Neural-network predictions for materials that may not exist (not simulated directly):

| compound | space group | method | SOC-corrected r2SCAN band gap [eV] |
|---|---|---|---|
| CaHSeI | R3̄m | ML-r²SCAN+SOC | 3.6 |
| Li2SrHfH8 | I-4 | ML-r²SCAN+SOC | 2.7 |